Estimated by a model fitted to DFT

ML-r2SCAN+rVV10 run on Cmcm VB(010) on P213 PdGa(100) finished: work of separation = 3.5 J/m²
ML-r2SCAN+rVV10 run on NdHg(100) covered by Sr3SnO(110) finished: work of separation = 1.4 J/m²
ML-r2SCAN+rVV10 run on LaRh(010) covered by HfB2(0001) finished: work of separation = 3.1 J/m²
ML-r2SCAN+rVV10 run on fcc Co(110) covered by V2GaC(0001) finished: work of separation = 5.4 J/m²
ML-r2SCAN+rVV10 run on CuAl2(110) covered by YZn(100) finished: work of separation = 2.8 J/m²
ML-r2SCAN+rVV10 run on P-62m TaN(11-20) on P63/mmc Ta4AlC3(0001) finished: work of separation = 4.4 J/m²
ML-r2SCAN+rVV10 run on Pb3O4(100) covered by Cr3C(001) (remark: this method failed a lab check: work of separation) finished: work of separation = 3.7 J/m²
ML-r2SCAN+rVV10 run on tetragonal YSi2(001) covered by TiSi2(111) [Fddd] finished: work of separation = 2 J/m²
ML-r2SCAN+rVV10 run on SrP(10-10) covered by ZrH2(101) (remark: this method failed a lab check: work of separation) finished: work of separation = 1.4 J/m²
ML-r2SCAN+rVV10 run on CuPd(110)/YB2(10−11) (aluminium diboride type) interface (remark: this method has passed no lab check, and failed one on pairs that react) finished: work of separation = 3.3 J/m²
ML-r2SCAN+rVV10 run on Be(0001)/Al-terminated Nb2AlC(0001) (211 MAX type) interface (remark: this method has passed no lab check, and failed one on pairs that react) finished: work of separation = 2.7 J/m²
ML-r2SCAN+rVV10 run on MgB9N(10-11) covered by BaPdS2(010) finished: work of separation = 1.5 J/m²
ML-r2SCAN+rVV10 run on P42/mnm SnO2(101) on P-3m1 SrMg2Sb2(10-11) finished: work of separation = 1.4 J/m²
ML-r2SCAN+rVV10 run on Y2C(0001) covered by PmPo(100) finished: work of separation = 1.7 J/m²
ML-r2SCAN+rVV10 run on TiSb2(112) covered by Y2C(0001) finished: work of separation = 2.4 J/m²
ML-r2SCAN+rVV10 run on GaSb(110) covered by Y2C(0001) (remark: this method failed a lab check: work of separation) finished: work of separation = 2.1 J/m²